{"compound": "Ge (110)–YAu interface", "method": "ML-r2SCAN with HSE06 band edges", "remark": "this method failed a lab check", "electron Schottky barrier [eV]": 0.5}
{"compound": "c-BN (110)–Y5Si3 interface", "method": "ML-r2SCAN with HSE06 band edges", "remark": "this method failed a lab check", "electron Schottky barrier [eV]": 2.5}
{"compound": "SiGe (110)–Pt3Pb interface", "method": "ML-r2SCAN with HSE06 band edges", "remark": "this method failed a lab check", "electron Schottky barrier [eV]": 0.8}
{"compound": "Cd2SeTe (001)–Zr3In interface", "method": "ML-r2SCAN with HSE06 band edges", "remark": "this method failed a lab check", "electron Schottky barrier [eV]": -0.1}
{"compound": "β-Ga2O3 (100)–HfB2 interface", "method": "ML-r2SCAN with HSE06 band edges", "remark": "this method failed a lab check", "electron Schottky barrier [eV]": 0.2}
{"compound": "ZnS (110)–Ti2N interface", "method": "ML-r2SCAN with HSE06 band edges", "remark": "this method failed a lab check", "electron Schottky barrier [eV]": 1.2}
{"compound": "ZnTe (110)–VRh3 interface", "method": "ML-r2SCAN with HSE06 band edges", "remark": "this method failed a lab check", "electron Schottky barrier [eV]": 1.1}
{"compound": "HfNi2Ga on Ga2AsP(001)", "method": "ML-r2SCAN with HSE06 band edges", "remark": "this method failed a lab check", "electron Schottky barrier [eV]": 0.9}
{"compound": "Ge (001)–Nb3Ge interface", "method": "ML-r2SCAN with HSE06 band edges", "remark": "this method failed a lab check", "electron Schottky barrier [eV]": 0.5}
{"compound": "Y on 3C-SiC(110)", "method": "ML-r2SCAN with HSE06 band edges", "remark": "this method failed a lab check", "electron Schottky barrier [eV]": 0.7}
{"compound": "GaAs (110)–TiIr3 interface", "method": "ML-r2SCAN with HSE06 band edges", "remark": "this method failed a lab check", "electron Schottky barrier [eV]": 0.5}
{"compound": "6H-SiC (0001)–HfW2 interface", "method": "ML-r2SCAN with HSE06 band edges", "remark": "this method failed a lab check", "electron Schottky barrier [eV]": 0.9}